Machine-learning estimates, not calculations

formula; symmetry; case; method; remark; result
3C-SiC; -; Ni on Si moving with a neighbouring V_Si [+1]; ML-predicted HSE06; -; diffusion barrier 5.35 eV
ZB GaAs; -; first-neighbour pair formed by one F atom in an interstitial position and substitutional Al on the Ga site; ML-predicted HSE06; -; pair binding energy at total charge -1 0.23 eV
silicon; -; extra, interstitial Cu atom paired with an extra, interstitial Na atom; ML-HSE06; -; binding energy at E_F = mid-gap -0.23 eV
ZnTe; F-43m; F_Te-V_Te pair [-1], zinc-blende; ML-estimated r2SCAN; -; migration energy 2.03 eV
diamond-cubic Ge; Fd-3m; Te occupying one Ge site with the Se-on-Ge substitution as its nearest neighbour; ML-predicted HSE06; -; association energy for Se_Ge(+2) + Te_Ge(+2) + 2 e⁻ → Se_Ge–Te_Ge(+2) 0.19 eV
β-Ga2O3; -; Br on the O sublattice and substitutional As on the Ga site side by side; ML-predicted HSE06; shallow levels aren't counted; energy of the +3/+1 transition above the valence band top 2.31 eV
monoclinic ZrO2; P21/c; Ag_Zr-Cl_O complex; ML-estimated HSE06; shallow levels aren't counted; ε(-1/-2) referenced to the valence band edge 1.7 eV
polar orthorhombic HfO2; -; nearest-neighbor pair of a missing O atom and N at an O site; ML-predicted HSE06; shallow levels aren't counted; ε(+1/0) above the valence band maximum 4.08 eV
CuAu-type InGaAs2; -; single Ge atom replacing Ga with one Ge atom in place of a host Ga atom as its nearest neighbour, an ordered alloy; estimated HSE06; -; binding energy, neutral complex from neutral partners -0.29 eV
cubic BN; -; Zn_B-V_N pair; ML-predicted HSE06; -; binding energy of the pair in charge state -2 2.31 eV
orthorhombic Si2N2O; -; I on N's site next to N on O's site; surrogate HSE06; shallow levels aren't counted; +1/-1 thermodynamic level below the CBM 2.41 eV
bixbyite Y2O3; -; beryllium replacing an yttrium atom next to a missing yttrium atom; surrogate HSE06; -; defect-pair binding energy for Be_Y(-1) + v_Y(0) → Be_Y–v_Y(-1) 1.01 eV
CdTe; -; Ge_Cd with a neighbouring V_Cd, q = -2, zinc-blende; ML-r2SCAN; -; hopping barrier for long-range diffusion 1.49 eV
wurtzite GaN; -; Sn substituting for Ga as a nearest neighbour of the K_i defect; ML-HSE06; -; binding energy (positive if they attract) (between neutral defects) -0.23 eV
rutile GeO2; P42/mnm; Fe substituting for Ge next to a vacancy on the O site; ML-HSE06; -; binding energy with the Fermi level at the conduction band's bottom 0.61 eV
wurtzite ZnO; -; In on Zn's site next to interstitial F; surrogate HSE06; -; equilibrium binding energy at the conduction band's bottom 0.72 eV
α-quartz SiO2; -; Mg on Si's site next to interstitial O; ML-HSE06; -; binding energy, neutral complex from neutral partners 2.5 eV
wurtzite AlN; -; complex of an interstitial Ni atom and the Ga_Al substitutional defect at nearest-neighbour separation; ML-predicted HSE06; -; binding energy of the complex formed via Ga_Al(0) + Ni_i(+1) → Ga_Al–Ni_i(+1) 0.05 eV
alpha-Al2O3; -; interstitial O atom and F occupying one O site side by side; estimated HSE06; -; reaction energy gain for F_O(+1) + O_i(0) → F_O–O_i(+1) 0.27 eV
2H-WSe2; -; first-neighbour pair formed by C on the W sublattice and Al at a site normally held by W; estimated HSE06; -; binding energy (positive if they attract) (Al_W(-2) + C_W(0) → Al_W–C_W(-2)) 0.58 eV
C; Fd-3m; Si substituting for C adjacent to one C atom in an interstitial position; surrogate HSE06; -; binding energy (positive if they attract) (between neutral defects) 1.21 eV
zinc-blende SiGe; F-43m; Cr_Ge-Sn_Ge pair, an ordered alloy; surrogate HSE06; shallow levels aren't counted; +2/0 level relative to the VBM 0.07 eV
InGaZnO4; P2/m; Sr replacing a Zn atom beside Sn substituting for Zn, an ordered alloy; surrogate HSE06; -; binding energy (positive if they attract) (Sn_Zn(+2) + Sr_Zn(0) → Sn_Zn–Sr_Zn(+2)) 0.07 eV
TiO2; I41/amd; Ca migration by the vacancy mechanism, anatase, on Ti's site, paired with a vacancy of Ti, charge -6; estimated HSE06; -; hopping barrier for long-range diffusion 2.24 eV